Nb5Zn3 (Cmmm), (201) surface; ML-r2SCAN; specific surface energy: 2.15 J/m^2
Y2MgCu9 intermetallic (R-3m, no. 166); ML-r2SCAN; bulk modulus: 109 GPa
Pt(111) deposited on YAlO3(010); ML-r2SCAN+rVV10 with HSE06 band edges; n-SBH: 4.62 eV
La5V3Ga2Ge3Pt (R-3m, no. 166); ML-r2SCAN; intraband plasma frequency: 1.58 eV
Cmcm ZrGe2(010) on Cmcm InPO4(010); ML-r2SCAN+rVV10 with HSE06 band edges (remark: this method failed a lab check); n-SBH: 1.18 eV
HfInBi2 intermetallic (R-3m, no. 166), (01-18) surface; ML-r2SCAN; workfunction: 4.10 eV
strontium tin tungsten oxide (SrSnW2O8) (I-4m2, no. 119); ML-r2SCAN; hole effective mass: 2.18 m_e
Cs3Ge2Br4Cl3 (Imm2); ML-r2SCAN+rVV10; average electron effective mass: 0.28 m_e
Tl(0001) deposited on N-ended Ti3AlN(111); ML-r2SCAN+rVV10 (remark: this method failed a lab check); work of separation (WoS): 1.27 J/m^2
Y4PNS2 (P2/m, no. 10); ML-r2SCAN; bulk modulus: 105 GPa
barium neodymium bismuth oxide (BaNd2Bi2O7) (I4/mmm, no. 139); ML-r2SCAN; bulk modulus: 113 GPa
amorphous Ge53S47; ML-r2SCAN+rVV10 (remark: a learned potential made the glass); energy of formation: -0.13 eV per atom
lithium manganese tungsten oxide (Li2MnW2O8) (Ccc2, no. 37); ML-HSE06; estimated bandgap energy: 3.54 eV
Al2SnB2O6F2 (I41/amd, no. 141), Sb(Sn); ML-HSE06 (remark: further charges may be stable); acceptor ionization energy (0/-1): 3.85 eV
amorphous 70.4SiO2–11.7B2O3–17.9GeO2 (mol%); ML-r2SCAN+rVV10 (remark: a learned potential made the glass); modulus of elasticity: 51.2 GPa
Au3AsS3 (R3c); ML-r2SCAN+rVV10; average linear thermal expansion coefficient at room temperature: 10.0 ppm/°C